Estimates, from a fitted model

Columns: ML-estimated formation enthalpy [eV atom⁻¹]; ML-estimated compression modulus [GPa]
Fm-3m CSe: 0.82, 9
YRu: -0.36, 120
Nb2GeNi: -0.46, 200
ZrFeTe2I3Cl12: -0.98, 12
Mn2PHO5: -2.20, 90
OsNb6O17: -2.60, 160
Pb3Tl6SeI10: -0.63, 18
CoGe2: -0.14, 140
Ti6Ca3N22: -0.65, 100
CuAl2In: -0.09, 79
CaH4I2O2: -1.34, 19
R-3 ScI3: -1.40, 14
HgPr2Cs6Br13: -1.99, 13
C2/c LiBiSi2O6: -2.52, 73
Eu2CuGe2OSe6: -1.22, 46
La5As2Se9Cl3: -1.74, 47
LiKBr2: -1.94, 18
Ni2Nb: -0.23, 200
CeOs2: -0.26, 190
Cs2FeCo2F9: -2.64, 42
Nb2Sb: -0.33, 150
I2O7: -0.14, 28
R-3 NiW6O13: -1.93, 250
F22Li6Si3Sn: -3.30, 34